# Approximate values from a learned model for possibly hypothetical materials (not calculations)

When a (02-21)-oriented surface of Cl4Ho6I2Sn3 [P-3m1] is calculated with ML-r2SCAN+rVV10, the specific surface energy is 0.47 J/m2.
When BeO2Pb [C2221] (at 300 K) is calculated with ML-DFT (r2SCAN), the κL (isotopically pure) is 2.23 W m-1 K-1.
When a neutral Vac(H) center in C12H17OP [P21] (H-rich) is calculated with ML-DFT (r2SCAN), the energy of formation is 1.60 eV.
We ran ML-DFT (r2SCAN) on Sm2Cu2Tl [P4/mbm] (remark: 4f levels left out) and found that its predicted bandgap is 0.00 eV.
We ran ML-r2SCAN with HSE06 band edges on a Pd(N) center in HfMgN2 [I41/amd] (remark: further charges may be stable) and found that its acceptor ionization energy (0/-1) is 1.61 eV.
When β-Al0.5In0.5GaO3/β-Al0.75In0.25GaO3 on β-Al0.25Ga1.75O3(001) is calculated with an ML model of a dielectric-dependent hybrid + spin-orbit coupling (remark: this method failed a lab check), the valence band lineup (first layer measured from the second layer) is 0.27 eV.
We ran ML-DFT (r2SCAN) on NaGaSi3As2 [R3m] and found that its predicted bandgap is 0.42 eV.
When an I-42d CuInSe2 (110)/Fm-3m Mg2Ge (110) stack is calculated with ML-r2SCAN+rVV10 (remark: this method failed a lab check), the work of separation (WoS) is 1.26 J/m2.
When Cu migration by the interstitial mechanism in SrYCuTe2S [Cmcm] (charge: 1, path: the easiest) is calculated with ML-r2SCAN on a learned potential's paths, the migration barrier Em is 0.31 eV.
We ran ML-r2SCAN+rVV10 on a Pbcn W2C (101)/Fm-3m ScAs (100) stack (remark: this method failed a lab check) and found that its work of separation (WoS) is 2.67 J/m2.
We ran ML-DFT (r2SCAN) on a (10-12)-oriented surface of IrZn2 [P6/mmm] and found that its specific surface energy is 1.49 J/m2.
We ran ML-DFT (r2SCAN) on amorphous Si46Mg43Ti11 oxide (remark: a learned potential made the glass) and found that its predicted energy gap including band tails is 3.23 eV.
We ran ML-DFT (r2SCAN) on the (10-14) surface of Sr2AlSbO6 [R-3] and found that its specific surface energy is 1.48 J/m2.
When a Ba(La) center in LaO4Ta [C2/c] is calculated with ML-r2SCAN with HSE06 band edges (remark: further charges may be stable), the acceptor ionization energy (0/-1) is 0.82 eV.
We ran ML-r2SCAN with HSE06 band edges on a BeAu/CdTe (001) stack (remark: this method failed a lab check) and found that its Schottky barrier to the conduction band is 0.39 eV.
When a neutral Vac(I) center in HIO8S2 [P21/c] (I-rich) is calculated with ML-DFT (r2SCAN), the energy of formation is 2.11 eV.
We ran ML-DFT (r2SCAN) on Co4K10O9 [P1] and found that its CBM effective mass is 1.01 mₑ.
When TlHgAgCl3 [P21/m] is calculated with ML-r2SCAN+rVV10, the CBM effective mass is 1.33 mₑ.
We ran ML-DFT (r2SCAN) on Be12CdCsNi16Se4 [P4/mmm] and found that its predicted bandgap is 0.00 eV.
We ran ML-DFT (r2SCAN) on CdScInO4 [R3m] and found that its static εr is 13.5.
When sulfur hopping between interstitial positions in CaS2Sr [Cmc21] (path: the easiest) is calculated with ML-HSE06 on a learned potential's paths, the migration barrier Em is 0.46 eV.
When amorphous La0.58B0.38Mg0.04OxNy (N/(N+O) = 0.23) is calculated with ML-r2SCAN+rVV10 (remark: a learned potential made the glass), the energy of formation ΔEf is -2.90 eV/atom.
We ran ML-DFT (r2SCAN) on amorphous Si0.54Sr0.36Al0.1O1.59 (remark: a learned potential made the glass) and found that its per-atom formation energy is -3.12 eV/atom.
When CoGe5In6Ti6 [R3m] is calculated with ML-DFT (r2SCAN), the predicted bandgap is 0.00 eV.